Estimates from a network trained on simulations for known or invented materials (not first-principles results):

At the ML-r2SCAN level, ordered Ba1.5Sr0.5CdN2 (space group P2_12_12_1) shows an electron effective mass m* of 0.50 m0.

According to ML-r2SCAN, KBa2TcO6 (space group P2_1/c) has an electron effective mass m* of 1.49 m0.

According to ML-r2SCAN, Li6Mg7HfP8 (space group F-43m) has an electron effective mass m* of 0.81 m0.

At the ML-r2SCAN+rVV10 level, K2ClF (space group P4/nmm) shows an electron effective mass m* of 0.51 m0.